These calculated values have been blurred a little, so none is exact

gallium(III) nitride, scandium–hydrogen defect pair (Sc_Ga–Hᵢ) by approximate HSE06 => binding energy (positive if they attract) (Sc_Ga(0) + H_i(+1) → Sc_Ga–H_i(+1)) 0.64 eV
gallium(III) arsenide, vacancy–lithium defect pair (V_Ga–Liᵢ) by approximate HSE06 (remark: the atom fills the vacancy; v_Ga can rearrange into a lower defect) => binding energy (positive if they attract) (between neutral defects) 2.08 eV